Ge3SbMoSe7 in P-1 by ML-DD-r2SCANH with spin-orbit coupling → predicted bandgap energy 1.13 eV
Sr2Zn2As3 in C2/m, Te on As's site by ML-DD-RSH-CAM (remark: further charges may be stable) → charge-state transition level (+1/0) referenced to the VBM 0.64 eV
MgYO<sub>2</sub>(O<sub>2</sub>) in Cm by ML-r2SCAN meta-GGA → predicted bandgap energy 0.45 eV
SmAgIn(11-21) surface in P-62m by an ML model of the study of adsorption in HSE06 (starting from r2SCAN's structures) → ΔE_F* (HSE06) -2.50 eV